Values estimated by a neural network for possibly hypothetical materials (not calculations):

Compound, Functional, Remark, Effective work function [eV]
a-ZrO2 covered by crystalline MoTaC2, ML-DFT-r2SCAN, a learned potential made the glass; this method failed a lab check, 4.08
a-HfSiO4 covered by crystalline Cd, ML-DFT-r2SCAN, a learned potential made the glass; this method failed a lab check, 4.18
"a-HfO2 covered by crystalline Nb3AlN4, with 2 interfacial O atoms per nm²", ML-DFT-r2SCAN, a learned potential made the glass; this method failed a lab check, 3.92
a-ZrO2 covered by Tl3Y, ML-DFT-r2SCAN, a learned potential made the glass; this method failed a lab check, 3.60
Pd3Ni on amorphous Al2O3, ML-DFT-r2SCAN, a learned potential made the glass; this method failed a lab check, 4.95
a-ZrO2 covered by In3Fe, ML-DFT-r2SCAN, a learned potential made the glass; this method failed a lab check, 4.05
Y3Zn on amorphous SiO2, ML-DFT-r2SCAN, a learned potential made the glass; this method failed a lab check, 3.25
a-Al2O3 covered by MgSr, ML-DFT-r2SCAN, a learned potential made the glass; this method failed a lab check, 3.27
"a-Al2O3 covered by crystalline MoWN2, with 2 interfacial O atoms per nm²", ML-DFT-r2SCAN, a learned potential made the glass; this method failed a lab check, 4.38
a-Al2O3 covered by IrTa, ML-DFT-r2SCAN, a learned potential made the glass; this method failed a lab check, 4.09
largely disordered Al3Ru on amorphous ZrO2 with 7 O/nm² between them, ML-DFT-r2SCAN, a learned potential made the glass; this method failed a lab check, 3.58
a-SiO2 covered by Ti3Ba, ML-DFT-r2SCAN, a learned potential made the glass; this method failed a lab check, 2.81